ML estimates for real and hypothetical materials:

When Ag3Se2 [R32] is calculated with ML-r²SCAN, the estimated band gap Eg is 0.00 eV. When Ca2CeO4 [Pbam, #55] is calculated with ML-r²SCAN, the estimated band gap Eg is 2.50 eV. We ran ML-r²SCAN on Sr4Ca8N3Cl15 [P-1, #2] and found that its estimated band gap Eg is 3.11 eV. When Sr2Au4Zn3In [P-4m2] is calculated with ML-r²SCAN, the estimated band gap Eg is 0.00 eV. We ran ML-r²SCAN on CdSnGe2O6 [C2/c] and found that its estimated band gap Eg is 2.12 eV. When Na3Li3Sc2F12 [P6_3/mmc, #194] is calculated with ML-r²SCAN, the estimated band gap Eg is 7.05 eV. When Ga2SiTe [I-42d] is calculated with ML-TASK, the estimated band gap Eg is 1.54 eV. We ran ML-r²SCAN on AlV3Fe4Ir4 [Amm2, #38] and found that its estimated band gap Eg is 0.00 eV. When TaRuSi [P2_1/m, #11] is calculated with ML-r²SCAN, the estimated band gap Eg is 0.00 eV. We ran ML-r²SCAN+rVV10 on Hg3CdBr8 [R-3m, #166] and found that its estimated band gap Eg is 2.10 eV. When BaTa15Zn11Mo12 [Imma, #74] is calculated with ML-r²SCAN, the estimated band gap Eg is 0.00 eV. When MgTi2Te4 [Fd-3m, #227] is calculated with ML-r²SCAN, the estimated band gap Eg is 0.00 eV.